Estimates, from a fitted model

compound | ML-estimated formation energy [eV/at.]
NiPb2: -0.02
ZnS0.97O0.03: -1.06
ordered Cs1.5K0.5WO4: -2.36
neodymium gallium lead oxide NdGa3Pb2O8: -2.17
ferrous selenate (space group Pmn21, no. 31): -1.18
LaRhS2Se: -1.46
dithallium triselenide: -0.23
Rh2SeO6: -0.86
Ce0.89Gd0.11Ni3 intermetallic: -0.37
GePd2: -0.55
O7SiV2 (space group P21/c, no. 14): -2.52
DyNiHg4 intermetallic: -0.31
spinel Ni3O4: -1.12
Dy3V4Br3O13: -2.80